Machine-learning estimates, not calculations

Crystal, Method, Remark, Result
La2O2S(0001) [P-3m1] deposited on Ca2SiO4(100) [Pnma], surrogate r2SCAN+rVV10, -, work of separation (WoS) 0.8 J m⁻²
Ta(100) [Im-3m] deposited on Nb4AlC3(0001) [P6_3/mmc], surrogate r2SCAN+rVV10, -, work of separation (WoS) 4.2 J m⁻²
Nb(110) [Im-3m] deposited on CaCN2(01-12) [R-3m], surrogate r2SCAN+rVV10, this method failed a lab check: work of separation, work of separation (WoS) 1.1 J m⁻²
NdCuS2(001) [P2_1/c] deposited on GdVO4(100) [I4_1/amd], surrogate r2SCAN+rVV10, -, work of separation (WoS) 0.9 J m⁻²
Ti3AlC(111) [Pm-3m] deposited on HfTe2(0001) [P-3m1], surrogate r2SCAN+rVV10, -, work of separation (WoS) 1.4 J m⁻²
W2C(010) [Pbcn] deposited on Be(0001) [P6_3/mmc], surrogate r2SCAN+rVV10, -, work of separation (WoS) 4.5 J m⁻²
Fm-3m Ag(111) on Pm-3m ZrIr3(100), surrogate r2SCAN+rVV10, -, work of separation (WoS) 3.2 J m⁻²
TiSi(001) (FeB structure) covered by Ru(0001), surrogate r2SCAN+rVV10, "this method has passed no lab check, and failed one on pairs that react", interfacial cleavage energy 4.6 J m⁻²
P-62m Pd2Ge(10-10) on Fm-3m CaO(100), surrogate r2SCAN+rVV10, this method failed a lab check: work of separation, work of separation (WoS) 1.3 J m⁻²
Sc(0001) on ZnWO4(010) (wolframite structure), surrogate r2SCAN+rVV10, this method failed a lab check: a work of adhesion's change between two substrates, interfacial cleavage energy 3.3 J m⁻²
W5Si3(110) [I4/mcm] deposited on ScAlCO(01-12) [R-3m], surrogate r2SCAN+rVV10, this method failed a lab check: work of separation, work of separation (WoS) 1.9 J m⁻²
ScRh3(110) [Pm-3m] deposited on LiGa(110) [Fd-3m], surrogate r2SCAN+rVV10, -, work of separation (WoS) 3.4 J m⁻²
Mo2N(001) [I4_1/amd] deposited on Ac2O3(0001) [P-3m1], surrogate r2SCAN+rVV10, this method failed a lab check: work of separation, work of separation (WoS) 1.3 J m⁻²
Ti2AlN(0001) [P6_3/mmc] deposited on ZnS(100) [F-43m], surrogate r2SCAN+rVV10, this method failed a lab check: work of separation, work of separation (WoS) 2.9 J m⁻²
Bi2O3(−101) (bismite structure) covered by Na(110), surrogate r2SCAN+rVV10, this method failed a lab check: a work of adhesion's change between two substrates, interfacial cleavage energy 0.8 J m⁻²
ThNi2(10-10) [P6/mmm] deposited on Sr2Ta2O7(010) [Cmcm], surrogate r2SCAN+rVV10, this method failed a lab check: work of separation, work of separation (WoS) 1.6 J m⁻²
P-4m2 HgCdTe2(100) [zincblende (110)] on P3221 CaIr2P2(10-10), surrogate r2SCAN+rVV10, -, work of separation (WoS) 1 J m⁻²
TiH2(112) [I4/mmm] deposited on MgSc2S4(110) [Fd-3m], surrogate r2SCAN+rVV10, this method failed a lab check: work of separation, work of separation (WoS) 1.1 J m⁻²
Hf2S(0001) [P6_3/mmc] deposited on Co2B(101) [I4/mcm], surrogate r2SCAN+rVV10, -, work of separation (WoS) 4.9 J m⁻²
TiSi2(010) [Fddd] deposited on Li(110) [Im-3m], surrogate r2SCAN+rVV10, -, work of separation (WoS) 1.8 J m⁻²
W5Si3(101) (W5Si3 structure) covered by La(001), surrogate r2SCAN+rVV10, "this method has passed no lab check, and failed one on pairs that react", interfacial cleavage energy 3.3 J m⁻²
ThIr5(0001) [P6/mmm] deposited on Ru(0001) [P6_3/mmc], surrogate r2SCAN+rVV10, -, work of separation (WoS) 5.7 J m⁻²
Na(110) [Im-3m] deposited on CuInS2(110) [I-42d], surrogate r2SCAN+rVV10, this method failed a lab check: work of separation, work of separation (WoS) 1.3 J m⁻²
P63/mmc Sc2O2S(0001) on Fm-3m Cs2ZrCl6(111), surrogate r2SCAN+rVV10, -, work of separation (WoS) 0.3 J m⁻²